ML-HSE06 on a learned potential's paths gives diffusion of interstitial Sr in strontium indium tin arsenide SrIn2SnAs4 in I-42m (ion charge: 2, path: the easiest) a migration barrier of 0.75 eV.

ML-r2SCAN on a learned potential's paths gives Ca vacancy diffusion in dicalcium germanide in Fm-3m (ion charge: 2, path: the easiest) a migration barrier of 0.51 eV.

ML-r2SCAN on a learned potential's paths predicts that O migration by the vacancy mechanism in La3BiO6 in Ia-3 (charge: -2, path: the easiest) has a migration barrier of 0.78 eV.

ML-r2SCAN on a learned potential's paths predicts that N vacancy diffusion in iron titanium nitride FeTi4N3 in P6_3/mmc (path: the easiest) has a migration barrier of 3.20 eV.

ML-r2SCAN on a learned potential's paths gives Al vacancy diffusion in Li-Al-Rh compound Li3Al8Rh in P4_2/m (path: the easiest) a migration barrier of 0.52 eV.

ML-r2SCAN+rVV10 on a learned potential's paths gives diffusion of interstitial Zn in zinc monoselenide in P6_3mc (ion charge: 2, path: the easiest) a migration barrier of 0.46 eV.

ML-HSE06 on a learned potential's paths gives Po vacancy diffusion in Mg4PoSe3 in P-3m1 (ion charge: 1, path: the easiest) a migration barrier of 1.34 eV.

ML-r2SCAN on a learned potential's paths predicts that Ba vacancy diffusion in ordered Ba0.875Ca0.125FeSi in Pmmn (path: the easiest) has a migration barrier of 0.78 eV.

ML-r2SCAN on a learned potential's paths gives O migration by the vacancy mechanism in La2Ti2SiO9 in C2/m (charge: -2, path: the easiest) a migration barrier of 0.59 eV.

ML-r2SCAN+U on a learned potential's paths predicts that O vacancy diffusion in manganese platinum oxide MnPtO2 in R-3m (path: the easiest) has a migration barrier of 2.97 eV.

ML-r2SCAN on a learned potential's paths gives Ca vacancy diffusion in calcium cobalt oxide CaCo2O4 in P2_1/m (ion charge: 2, path: the easiest) a migration barrier of 1.30 eV.

ML-r2SCAN on a learned potential's paths gives Be vacancy diffusion in zinc beryllium aluminum oxide Zn3BeAl8O16 in P6_3mc (ion charge: 2, path: the easiest) a migration barrier of 1.75 eV.